A fitted model's guesses for materials that may not exist

Calculations on Rb2OsBr6 in Fm-3m with ML-r2SCAN+rVV10 yield a formation energy with spin-orbit coupling of -1.11 eV/atom.

Calculations on In4Ga2Si3S15 in Pn-3 with ML-r2SCAN+rVV10 yield a hole density of states mass of 6.8 m_e.

Calculations on BaCaF4 in C2/c with ML-HSE06 yield a birefringence of 0.018.

Calculations on Mn2Nb2CuNi2Pd in Imm2 with ML-r2SCAN yield an interband ε2 (0.5 eV) of 63.